Estimates, from a fitted model

# ML-estimated volume per atom [Å³]; ML-estimated coefficient of thermal conductivity [W/m·K]
ordered Ga0.5In0.5Cl2 = 29.7 0.75
Sr2TaO3N = 14.62 2.83
CsLu(CS3)2 = 25.0 1.15
SbH10S2I4NO2 = 18.07 0.80
Ti3Sn = 17.93 8.5
Cd4Cu7N45 = 15.05 2.00
Ni2TiGa0.97P0.03 = 12.70 10.5
H2LiLaB2O6 = 10.05 2.11
Sr5Ca2Al2Te6S4 = 29.1 0.77
Na2SnHgSe4 = 26.6 0.60
KWPO6 = 14.29 2.51
KSe4H2NO2 = 18.67 0.91
NaAlVO4I = 16.75 2.17
BH4C6SeN0.4Y1.6Cl3 = 16.06 1.97
P21/c Rb2MgH12Mo2O14 = 12.00 1.12
Li2CaSnO4 = 11.01 4.50
Ni2Ru3C = 11.42 20.1
Pbcn Pt2Se5 = 20.5 2.71
AlHC3ClO2 = 13.40 4.18
Fe2Te2MoO10 = 13.16 1.81
SbH14C4N5O2 = 9.42 1.70
Yb3Co4 = 17.57 7.9
Rb3Ag8S6 = 23.3 0.400
Sr2NdNbO6 = 14.60 1.82
Ba2PClO4 = 18.29 1.91
SrZnPHO5 = 11.22 1.63
Ba2ZrS2Se2 = 28.8 0.93
TeSeO = 21.5 1.84
CsP3Se2O12 = 14.71 1.84
GaBH10P2 = 11.47 1.89
Cs2ZnV4H8O16 = 13.11 1.27
O8H4BrF2N = 11.67 1.09